Estimated by a model fitted to DFT

crystal; functional; separation work [J m-2]
hexagonal CdS(10-10) deposited on orthorhombic BaCl2(001); estimated r2SCAN+rVV10; 0.4
cubic YZn(100) deposited on cubic LaSn3(110); estimated r2SCAN+rVV10; 2.4
cubic BaZrO3(100) deposited on hexagonal CdSe(10-10); estimated r2SCAN+rVV10; 0.6
I4/m Ti5Se4(100) on P6/mmm LaZn5(11-21); estimated r2SCAN+rVV10; 1.2
cuprite Cu2O(111) deposited on trigonal HfS2(0001); estimated r2SCAN+rVV10; 0.7
orthorhombic Ni2Si(001) deposited on hexagonal NbSe2(0001); estimated r2SCAN+rVV10; 1.4
Fm-3m Al(100) on Fm-3m Ni(111); estimated r2SCAN+rVV10; 4.1
B2 NdCd(110) deposited on Mn5Si3-type Ti5Si3(10-11); estimated r2SCAN+rVV10; 2.5